Estimated by a model fitted to DFT

| crystal | symmetry | case | method | complex binding energy for (Ag_Hf–Sc_Hf)′′′ from Ag_Hf′′ + Sc_Hf′ (positive means attraction) [eV] |
|---|---|---|---|---|
| monoclinic hafnia | P21/c, monoclinic | Sc–Ag defect pair (Sc_Hf–Ag_Hf) | ML-HSE06 | -0.17 |